Within ML-r2SCAN, the (11-1) SnZr<sub>2</sub> surface (C2/m, monoclinic) is found to have an E<sub>vac</sub> − E<sub>F</sub> of 3.81 eV.

Within ML-r²SCAN, quasi-harmonic to first order, Fe2HoSi2 (I4/mmm, No. 139) is found to have an average linear CTE at room temperature (r2SCAN) of 8.5 ×10⁻⁶ K⁻¹.

KMg(N3)4 (C2/c) was studied in ML-r2SCAN, where its elastic shear modulus equals 9.8 GPa.

the (111) Ga<sub>3</sub>La<sub>2</sub>Si<sub>3</sub> surface (Pmmm, orthorhombic) was studied in ML-r²SCAN+rVV10, where its E<sub>vac</sub> − E<sub>F</sub> equals 3.59 eV.

the (010) ZrFeF<sub>7</sub> surface (Immm, orthorhombic) (from the bulk band edges) was studied in ML-r²SCAN+U, where its E<sub>vac</sub> − E<sub>VBM</sub> equals 10.53 eV.

AlCo<sub>7</sub>O<sub>12</sub> (P1, triclinic) was studied in ML-r2SCAN (remark: without LO-TO splitting), where its highest-frequency Γ mode without LO–TO splitting equals 730 cm-1.

Within ML-r²SCAN with HSE06 band edges, cobalt incorporated on the rhenium sublattice (Co<sub>Re</sub>) in ReSm<sub>2</sub>O<sub>5</sub> (P4/n, tetragonal) (remark: further charges may be stable; 4f levels left out) is found to have a charge-state transition level (+1/0) referenced to the VBM of 0.54 eV.

Within ML-r²SCAN+rVV10 with HSE06 band edges, orthorhombic NiGe(101) deposited on trigonal BaMg<sub>2</sub>P<sub>2</sub>(0001) (remark: this method failed a lab check) is found to have an electron Schottky barrier of 0.46 eV.